Cu₂Ru₃In (R-3m); ML-DFT (r2SCAN); ferromagnetic stabilization energy relative to the lowest competing magnetic order 1 meV per magnetic atom
Ca₄SnO₆ (R-3c), calculated at 300 K; ML-DFT (r2SCAN); ω at 50% κ_ph accumulation 79 cm^-1